These calculated values have been blurred a little, so none is exact

zinc-blende ZnS, Se_S + V_S complex in charge state 0
functional: approximate HSE06
remark: The r2SCAN search in 64 sites also met a path whose top is at only about 2.9 eV; The lowest form's or the saddle's largest moves, in the smaller cell and then in HSE06, add up to over 0.8 Å, so HSE06's value is less sure
migration barrier (in all three dimensions): 3.93 eV

bulk 2H-WS2, diffusing Ta interstitials in the 0 charge state, unpaired electrons: 5
functional: approximate HSE06
remark: If the spin changes on the way, to 1 unpaired electrons, the barrier in r2SCAN could be as low as 1.19 eV; If the spin changes on the way, to 1 unpaired electrons, the barrier in HSE06 could be as low as 1.63 eV; If the spin changes on the way, to 3 unpaired electrons, the barrier in r2SCAN could be as low as 1.25 eV; If the spin changes on the way, to 3 unpaired electrons, the barrier in HSE06 could be as low as 1.65 eV
migration energy (within the (0 0 1) plane): 1.65 eV

SiGe, ordered as zinc blende (the real alloy is random), mobile interstitial Fe carrying total charge 0, unpaired electrons: 2
functional: approximate r2SCAN
remark: The search reached its limit of time before it had tried every likely hop, so a lower path is likelier than usual
activation energy for migration (in all three dimensions): 0.75 eV

BeO (space group P63mc), 0 state of Co in interstitial configuration, wurtzite, unpaired electrons: 1
functional: approximate r2SCAN
hopping barrier for long-range diffusion (within the (0 0 1) plane): 0.94 eV

AlAs (space group F-43m), As-site Se with an adjacent As vacancy [-2], zinc-blende
functional: approximate r2SCAN
migration energy (in all three dimensions): 2.58 eV

Si2N2O (space group Cmc21), diffusing Cl interstitials carrying total charge +1, orthorhombic
functional: approximate HSE06
activation energy for migration (along [0 0 1]): 1.38 eV

ZnTe, 0 state of Si atom at an interstitial site, zinc-blende
functional: approximate r2SCAN
kinetic barrier to long-range diffusion (in all three dimensions): 0.53 eV

wurtzite GaN, Sb interstitial with charge +3
functional: approximate HSE06
remark: In r2SCAN another form that isn't compact lies up to 0.1 eV below the one that the barrier counts from
migration energy (within the (0 0 1) plane): 1.49 eV

zinc-blende ZnSe, Sc(Zn) diffusing via V(Zn) in charge state -1
functional: approximate HSE06
rate-limiting migration barrier (in all three dimensions): 1.36 eV

CdTe, interstitial K [+1], zinc-blende
functional: approximate r2SCAN
migration barrier (in all three dimensions): 1.3 eV

Ge (space group Fd-3m), Be(i)(+2), diamond-cubic
functional: approximate r2SCAN
migration barrier (in all three dimensions): 0.28 eV

In2O3, As(i)(+3), bixbyite
functional: approximate r2SCAN
energy barrier for diffusion (excluding formation) (in all three dimensions): 1.31 eV